# Approximate values from a learned model for possibly hypothetical materials (not first-principles results)

Task: estimate the ML model of a dielectric-dependent hybrid+SOC result for the β-AlxIn1−xGaO3 (x = 0.75)–β-(AlxGa1−x)2O3 (x = 0.625) heterointerface on β-Ga2O3(−201) (remark: this method failed a lab check).
Answer: barrier height for electrons going from β-Al0.75In0.25GaO3 to β-Al1.25Ga0.75O3 0.5 eV

Task: estimate the ML model of a dielectric-dependent hybrid+SOC result for β-Al0.25In0.5Ga1.25O3/β-Al0.75In0.5Ga0.75O3 on β-Ga2O3(010) (remark: this method failed a lab check).
Answer: barrier height for electrons going from β-Al0.25In0.5Ga1.25O3 to β-Al0.75In0.5Ga0.75O3 0.3 eV

Q: What does an ML model of a dielectric-dependent hybrid+SOC give for the β-(AlxGa1−x)2O3 (x = 0.25)–β-(AlxIn1−x)2O3 (x = 0.75) heterointerface on β-Al0.25Ga1.75O3(010) (remark: this method failed a lab check)?
A: The barrier height for electrons going from β-Al0.5Ga1.5O3 to β-Al1.5In0.5O3 is 0.3 eV.

Q: What does an ML model of a dielectric-dependent hybrid+SOC give for the AgNbxSb1−xO3 (x = 0.75)–K0.5Ag0.5Ta0.25Sb0.75O3 heterointerface on SrTiO3(001) (remark: this method failed a lab check)?
A: The barrier height for electrons going from AgNb0.75Sb0.25O3 to K0.5Ag0.5Ta0.25Sb0.75O3 is -0.1 eV.

Q: What does an ML model of a dielectric-dependent hybrid+SOC give for LaAlO3/YAlO3 on SrGeO3(001) (remark: this method failed a lab check)?
A: The barrier height for electrons going from LaAlO3 to YAlO3 is 1.4 eV.

Task: estimate the ML model of a dielectric-dependent hybrid+SOC result for the BaxPb1−xTiO3 (x = 0.5)–SrZrxTi1−xO3 (x = 0.75) heterointerface on SrHfO3(001) (remark: this method failed a lab check).
Answer: barrier height for electrons going from Ba0.5Pb0.5TiO3 to SrZr0.75Ti0.25O3 1.1 eV

Q: What does an ML model of a dielectric-dependent hybrid+SOC give for the BaxCa1−xZrO3 (x = 0.5)–BaHfxTi1−xO3 (x = 0.75) heterointerface on Ba0.5Sr0.5HfO3(001) (remark: this method failed a lab check)?
A: The barrier height for electrons going from Ba0.5Ca0.5ZrO3 to BaHf0.75Ti0.25O3 is -0.9 eV.

Q: What does an ML model of a dielectric-dependent hybrid+SOC give for the β-Al0.5In0.25Ga1.25O3–β-AlGaO3 heterointerface on β-Al0.5In0.25Ga1.25O3(−201) (remark: this method failed a lab check)?
A: The barrier height for electrons going from β-Al0.5In0.25Ga1.25O3 to β-AlGaO3 is 0.5 eV.